Estimated by a model fitted to DFT

| crystal | symmetry | case | method | remark | result |
|---|---|---|---|---|---|
| hexagonal BN | - | tin–carbon complex (Sn(B)–C(i)) | surrogate HSE06 | - | complex binding energy (isolated defects minus complex) for (Sn(B)-C(i))^{••} from Sn(B)^{•} + C(i)^{•} -0.5 eV |
| 2H-WS2 | - | carbon–magnesium complex (C(S)–Mg(W)) | surrogate HSE06 | shallow levels aren't counted | (-/2-) CTL above the VBM 0.87 eV |
| ZrSiO4 | I41/amd | migration of the sulfur interstitial, zircon-type, charge state 0 | ML-estimated r²SCAN | - | migration barrier 0.48 eV |
| HfO2 | Pca21 | Li on Hf's site next to Sr on Hf's site | ML-estimated HSE06 | - | complex binding energy (isolated defects minus complex) for neutral pair from neutral constituents 1.7 eV |
| GaN | - | hafnium–zinc complex (Hf(Ga)–Zn(Ga)) | ML-estimated HSE06 | - | complex binding energy (isolated defects minus complex) for (Hf(Ga)-Zn(Ga))^{×} from Hf(Ga)^{•} + Zn(Ga)′ 0.57 eV |
| bixbyite In2O3 | Ia-3 | lithium–magnesium complex (Li(In)–Mg(In)) | ML-predicted HSE06 | shallow levels aren't counted | (0/-) CTL above the VBM 1.24 eV |
| zinc-blende SiGe | F-43m | Ga on Si's site next to N on Ge's site, an ordered alloy | ML-predicted HSE06 | - | complex binding energy (isolated defects minus complex) for EF at the CBM 0.23 eV |
| m-ZrO2 | - | molybdenum–hydrogen complex (Mo(Zr)–H(i)) | surrogate HSE06 | shallow levels aren't counted | (2+/+) CTL above the VBM 3.03 eV |